Properties predicted by machine learning for possibly hypothetical materials (not first-principles results)

As0.7Si0.2Se0.1 glass by ML-r2SCAN+rVV10 (remark: a learned potential made the glass) => formation energy per atom (E_form) 0.01 eV per atom
CaInI3 (Cmcm) by ML-r²SCAN => optical dielectric constant calculated with r2SCAN 4.67
(103)-oriented Al5Cu3 surface (P4/mmm) by ML-r²SCAN => surface energy σ 1.07 J/m2
In0.625Ga0.375As0.6875P0.3125/AlP interface, strained to GaP (110) by ML-HSE06 with spin–orbit coupling (remark: this method failed a lab check) => band offset CBM(AlP) − CBM(In0.625Ga0.375As0.6875P0.3125) 0.19 eV
interface between PdIn and AlP(110) by ML-r²SCAN => specific interfacial energy 1.00 J/m2
monolayer Bi2Te3 on PdTe2 by ML-r2SCAN+rVV10 => unrelaxed work of separation W_sep 0.30 J/m2
Pd(001) on CaSnO3(001) (orthorhombic perovskite structure) by ML-r2SCAN+rVV10 with HSE06 band edges => electron injection barrier 1.25 eV
Zn0.25Mg0.75Se0.75Te0.25/In0.8125Al0.0625Ga0.125As0.9375Sb0.0625 interface, strained to InAs (001) by ML-HSE06 with spin–orbit coupling (remark: this method failed a lab check) => band offset VBM(Zn0.25Mg0.75Se0.75Te0.25) − VBM(In0.8125Al0.0625Ga0.125As0.9375Sb0.0625) -1.06 eV